* non-crystalline 88.3TiO2-7.8La2O3-3.9Ta2O5 (mol%): ML-r2SCAN+rVV10 (remark: a learned potential made the glass) Young's modulus 114 GPa
* non-crystalline Ge11Si17Sb3Te69: ML-r2SCAN+rVV10 (remark: a learned potential made the glass) Young's modulus 18 GPa
* non-crystalline 44.9In2O3-49.3SnO2-5.8ZnO (mol%): ML-r2SCAN+rVV10 (remark: a learned potential made the glass) Young's modulus 114 GPa
* non-crystalline Ge8Sb8S76Se8: ML-r2SCAN+rVV10 (remark: a learned potential made the glass) Young's modulus 12 GPa